Estimates, from a fitted model

For each compound: ML-estimated electrical resistivity [μΩ-cm]; ML-estimated highest phonon frequency [cm⁻¹]; ML-estimated characteristic Debye temperature [K]; ML-estimated bulk modulus [gigapascals]; ML-estimated average volume per atom [Å^3]
BaOs<sub>2</sub>P<sub>2</sub>: 64 436 294 90 19.92
NdFe3Pd: 76 271 261 100 16.29
Y<sub>3</sub>TlOs: 123 196 222 76 25.6
Dy<sub>0.4</sub>Gd<sub>0.6</sub>Mn<sub>2</sub>B<sub>2</sub>C: 156 932 516 150 11.25
Ca<sub>2</sub>Ir<sub>3</sub>O<sub>9</sub>: 201 672 333 130 12.43
LaAg<sub>2</sub>Sn<sub>2</sub>: 29.2 186 221 69 24.0
YbAuGe<sub>3</sub>: 51 227 219 90 20.0
Sb<sub>0.96</sub>Bi<sub>0.04</sub>Te: 122 160 172 38 31.9
K<sub>0.95</sub>Ni<sub>1.8414</sub>Co<sub>0.0186</sub>Se<sub>2</sub>: 303 266 202 37 20.6
SmSiNi3: 80 368 336 130 14.58
Hf7Ni10: 109 258 249 160 14.90
Nb<sub>15</sub>Sn<sub>17</sub>Pt<sub>2</sub>: 132 264 324 130 20.2
Ca<sub>2</sub>Al<sub>16</sub>Cu<sub>3</sub>Ni<sub>7</sub>Pt<sub>6</sub>: 29.0 404 383 150 14.54
WPtGe: 259 256 267 240 15.15
FeSi<sub>8</sub>: 87 471 650 120 14.94
Fe<sub>9</sub>Au<sub>31</sub>: 29.9 170 178 150 16.04